Estimated by a model fitted to DFT

{"formula": "cubic NiAl(110)/orthorhombic SrGd2O4(001) interface", "xc": "ML-r2SCAN+rVV10", "remark": "this method failed a lab check: work of separation", "separation work [J m⁻²]": 1.2}
{"formula": "rhombohedral PdCoO2(0001)/face-centered cubic Ag(100) interface", "xc": "ML-r2SCAN+rVV10", "separation work [J m⁻²]": 3.2}
{"formula": "rhombohedral IrF3(01-12)/orthorhombic SrCaSi(001) interface", "xc": "ML-r2SCAN+rVV10", "separation work [J m⁻²]": 2.9}
{"formula": "tetragonal W2B(101)/cubic LaRu2(110) interface", "xc": "ML-r2SCAN+rVV10", "separation work [J m⁻²]": 5.6}